Compound & Space group & Method & Cohesive energy [eV/atom] \\
\hline
Sr10TmTiAlN10 & Pnna & ML-r2SCAN+rVV10 & 4.68 \\
tetragonal W$_3$Mg$_4$ & I4mm, No. 107 & ML-DFT (r2SCAN) & 4.25 \\
Bi2GeSe5 & C2/m & ML-r2SCAN+rVV10 & 3.17 \\
SrIn2 & P63/mmc & ML-DFT (r2SCAN) & 2.80 \\
orthorhombic Sr$_3$MgZrN$_4$ & Pnna, No. 52 & ML-r2SCAN+rVV10 & 4.82 \\
monoclinic Mg$_4$Sn$_3$GeAs$_4$P$_{12}$ & Cm, No. 8 & ML-DFT (r2SCAN) & 3.30 \\
orthorhombic Y$_2$ZnAs & Amm2, No. 38 & ML-DFT (r2SCAN) & 4.19 \\
orthorhombic Mg$_2$TaN$_3$ & Imm2, No. 44 & ML-DFT (r2SCAN) & 5.54 \\